Estimated by a model fitted to DFT

{"compound": "zinc-blende CdTe", "space_group": "F-43m", "system": "Zr on Cd's site next to interstitial F", "method": "ML-estimated HSE06", "binding energy (positive if they attract) (Zr_Cd(+2) + F_i(-1) → Zr_Cd–F_i(+1)) [eV]": 0.81}
{"compound": "GaP", "system": "Si_Ga-Ti_Ga complex", "method": "surrogate HSE06", "binding energy (positive if they attract) (Si_Ga(+1) + Ti_Ga(+1) → Si_Ga–Ti_Ga(+2)) [eV]": -0.31}
{"compound": "ZnO", "system": "F_O-Sc_Zn complex", "method": "surrogate HSE06", "binding energy (positive if they attract) (F_O(+1) + Sc_Zn(+1) → F_O–Sc_Zn(+2)) [eV]": -0.66}
{"compound": "GaSb", "system": "Ca_Ga-Mn_i complex", "method": "ML-HSE06", "binding energy (positive if they attract) (Ca_Ga(-1) + Mn_i(0) → Ca_Ga–Mn_i(-1)) [eV]": 0.21}